Machine-learning estimates, not calculations

wurtzite GaN, nearest-neighbor pair of an extra, interstitial Ni atom and Fe in place of one Ga atom
functional: estimated HSE06
remark: shallow levels aren't counted
E_C − ε(+1/0): 1.36 eV

α-quartz SiO2, nearest-neighbor pair of N substituting for O and Be replacing a Si atom
functional: ML-estimated HSE06
remark: shallow levels aren't counted
ε(+2/+1) measured down from the conduction band edge: 6.73 eV